# Properties predicted by machine learning for known or invented materials

Ge2ON2 (110) (Cmc2_1) on top of Al2O3 (0001) (R-3c) / ML-r2SCAN+rVV10 with HSE06 band edges / valence band discontinuity ΔEv (positive if higher in Ge2ON2) 0.7 eV
R-3m KHoS2(0001) on P42/nmc HfO2(101) / ML-r2SCAN+rVV10 with HSE06 band edges (remark: 4f levels left out) / valence band discontinuity ΔEv (positive if higher in KHoS2) 5.5 eV
R-3c NaNO3(10-11) on Pna21 MgGeN2(010) / ML-r2SCAN+rVV10 with HSE06 band edges / valence band discontinuity ΔEv (positive if higher in NaNO3) -1.9 eV
Cu2ZnSiTe4 (110) (I-42m) on top of SnF4 (001) (I4/mmm) / ML-r2SCAN+rVV10 with HSE06 band edges / valence band discontinuity ΔEv (positive if higher in Cu2ZnSiTe4) 5.3 eV
RbLaO2 (0001) (R-3m) on top of GdScO3 (100) (Pnma) / ML-r2SCAN+rVV10 with HSE06 band edges (remark: 4f levels left out) / valence band discontinuity ΔEv (positive if higher in RbLaO2) 4.1 eV
CdZnTe2 (112) (P-4m2) [zincblende (110)] on top of SrS2 (112) (I4/mcm) / ML-r2SCAN+rVV10 with HSE06 band edges / valence band discontinuity ΔEv (positive if higher in CdZnTe2) 0.2 eV
KMgF3 (100) (Pm-3m) on top of CuGaSe2 (110) (I-42d) / ML-r2SCAN+rVV10 with HSE06 band edges / valence band discontinuity ΔEv (positive if higher in KMgF3) -4.4 eV
C2/c SrAl4O7(110) on P41212 SiO2(001), fit 2 / ML-r2SCAN+rVV10 with HSE06 band edges / valence band discontinuity ΔEv (positive if higher in SrAl4O7) 1.2 eV